Neural-network predictions for possibly hypothetical materials:

According to ML-DFT-r2SCAN, the (110) surface of SiHg2GeAs4 [I-42d] has an ionization energy of 5.05 eV.
According to ML-r2SCAN+rVV10 with HSE06 band edges, a V_S center in triclinic Sn2SeS3 [P-1] (remark: further charges may be stable) has a transition level ε(+1/0) measured from the VBM of 1.10 eV.
According to ML-r2SCAN with HSE06 band edges, Ni4B3 on AlP(001) (remark: this method failed a lab check) has an n-type Schottky barrier of 0.71 eV.
At the ML-r2SCAN+rVV10 with HSE06 band edges level, Ta2N(11-2-1) [P-31m]/Li3Sb(110) [Fm-3m], lattice match 2 (remark: this method failed a lab check) shows an n-type Schottky barrier of 0.35 eV.
According to ML-DFT-r2SCAN, melt-quenched amorphous Al20.2Hf9.9Ti6.6O63.3 (remark: a learned potential made the glass) has a static dielectric constant of 14.4.
According to ML-r2SCAN with HSE06's shift, melt-quenched amorphous Sc36.8B3.2O60 (remark: a learned potential made the glass; this method failed a lab check) has an estimated Tauc optical gap of 5.41 eV.
According to ML-DFT-r2SCAN, Pt3Sb on amorphous ZrO2 (remark: a learned potential made the glass) has a work of adhesion W_ad for rigid separation of 0.61 J/m2.
According to an ML model of the study of a defect (r2SCAN, against HSE06's band edges), a Li_Mg center in orthorhombic Bi2MgO5 [Pbca] (remark: further charges may be stable) has a formation energy of the defect with the Fermi level at mid-gap, under growth conditions that favour it of 0.98 eV.